compound; symmetry; theory; remark; result
Li3O18Pr2ScSn6; C2/m, No. 12; ML-r2SCAN; -; static dielectric constant 14
crystalline RuTi–Al2O3 interface, with 2 interfacial O atoms per nm²; -; ML-r2SCAN; "a learned potential made the glass; this method failed a lab check"; effective work function 4.1 eV